- Au₃PSe₃S (space group Cm), S self-interstitial, at the allowed chemical potentials that minimize its formation energy: ML-r2SCAN with HSE06 band edges (remark: further charges may be stable) defect formation energy with EF halfway between the VBM and CBM 1.19 eV
- Zr-Ga-Ni-Pt compound Zr₇GaNi₈Pt₈ (space group P6̄2m): ML-DFT (r2SCAN) compression modulus 199 GPa
- HgZnS2 (space group Pmn21), La on Hg's site: ML-DD-RSH-CAM (remark: further charges may be stable) ε(1+/0) − Ev 1.89 eV
- Be₂SiC₂ (space group P6₃cm): ML-DFT (r2SCAN) predicted band gap 1.72 eV